Estimates, from a fitted model

For each compound: ML-estimated θ_D [K]; ML-estimated elastic modulus [GPa]; ML-estimated bulk modulus [GPa]; ML-estimated coefficient of thermal conductivity [W/(m K)]; ML-estimated volume per atom [Å³]
La3Ga2Pt2O3 (space group I4/mmm) | 269, 119, 123, 8.4, 18.29
GdPPt3 (space group P4/nmm) | 224, 159, 168, 9.3, 17.18
AsIrSi | 383, 266, 188, 17.3, 15.92
ScAl2.85Si0.15 | 586, 162, 91, 47.0, 17.19
AuCu₃La | 219, 82, 94, 31.3, 17.60
As₃Cd₂FeK₂ | 194, 42.8, 32.5, 1.57, 26.0
Ca₃Ir₂NiO₉ | 402, 151, 156, 2.94, 11.34
BaMg₂O₃ | 498, 164, 110, 4.33, 13.33
Ga₃Mn₉Pr₂ | 335, 128, 82, 4.54, 16.47
As₂Co₂Na (space group I4/mmm) | 252, 75, 50.1, 12.9, 16.62
B₂SiTa₅ | 439, 411, 258, 29.5, 13.81
SrGa3.8Si0.2 | 283, 79, 56, 18.1, 21.1
Al₁.₀₁Au₀.₀₂₄₈Fe₀.₄₇₀₃Ni₀.₄₉₅ (space group Pm-3m) | 563, 223, 155, 30.2, 12.29
BaBi₂ | 142, 44.6, 36.5, 6.3, 36.5
Ta0.81Co0.96Ni0.04Sb | 321, 186, 152, 3.28, 17.54
Mn₂Si₀.₀₈Sb₀.₉₂ | 247, 71, 57, 3.38, 17.43
FeAs₂.₉₂Zn₀.₀₈ | 396, 186, 115, 3.34, 16.73
Sr₀.₂Zr₀.₈Al₃ | 487, 162, 92, 20.3, 18.41
Sr₃Sb₁.₄₉₂₅Yb₀.₄₉₇₅Te₀.₀₀₂₅O₀.₀₀₇₅ | 195, 49.0, 33.0, 0.85, 36.8
BaSi7P10 | 421, 91, 56, 3.63, 20.3
FePd₂ | 316, 167, 180, 70, 14.10
NdNi9Ge4 | 351, 165, 157, 9.5, 13.12
NbNiTaV | 326, 218, 207, 11.2, 15.19
Ag₂ScSn (space group Fm-3m) | 228, 83, 86, 27.3, 19.37